# Neural-network predictions for materials that may not exist

When a Tm atom occupying a Ca lattice site (TmCa) in Ca₃GeO (Pm-3m, No. 221) is calculated with ML-r2SCAN with HSE06 band edges (remark: further charges may be stable; 4f levels left out), the transition level above valence band (+1/0) is 0.44 eV. We ran ML-HSE06 on P on the Ga site (PGa) in GaAl₂P₃ (Cc, No. 9) (remark: further charges may be stable) and found that its transition level above valence band (+1/0) is 1.47 eV. We ran ML-r2SCAN with HSE06 band edges on an Y atom occupying a Ca lattice site (YCa) in CaAu₂O₄ (I4₁/a, No. 88) (remark: further charges may be stable) and found that its transition level above valence band (+1/0) is 2.84 eV. When Cd on the Se site (CdSe) in Cd₃BeSe₄ (I-42m, No. 121) is calculated with ML-r2SCAN+rVV10 with HSE06 band edges (remark: further charges may be stable), the transition level above valence band (+1/0) is 1.58 eV. When Sn on In's site in InGaO3 (R-3) is calculated with ML-HSE06 (remark: further charges may be stable), the transition level above valence band (+1/0) is 3.42 eV. We ran ML-HSE06 on interstitial Pt (Ptᵢ) in PtCaS₃ (P2₁/m, No. 11) (remark: further charges may be stable) and found that its transition level above valence band (+1/0) is 0.85 eV. We ran ML-HSE06 on Mn on Al's site in AlN (P63mc) (remark: further charges may be stable) and found that its transition level above valence band (+1/0) is 1.38 eV. We ran ML-HSE06 on Zn on Se's site in BeZnSe2 (P-1) (remark: further charges may be stable) and found that its transition level above valence band (+1/0) is 1.77 eV. We ran ML-HSE06 on Nb on the Cs site (NbCs) in CsNa₂NbO₄ (I-42m, No. 121) (remark: further charges may be stable) and found that its transition level above valence band (+1/0) is 4.61 eV. When a N atom occupying an O lattice site (NO) in Li₃Zn₂SbO₆ (C2/m, No. 12) is calculated with ML-HSE06 (remark: further charges may be stable), the transition level above valence band (+1/0) is 0.96 eV. We ran ML-DD-RSH-CAM on a K atom occupying a Mg lattice site (KMg) in Mg₇Ta₇Ni₃O₂₇ (Pca2₁, No. 29) (remark: further charges may be stable) and found that its transition level above valence band (+1/0) is 0.84 eV. When a H interstitial defect (Hᵢ) in AlNbO₄ (C2/m, No. 12) is calculated with ML-HSE06 (remark: further charges may be stable), the transition level above valence band (+1/0) is 4.05 eV.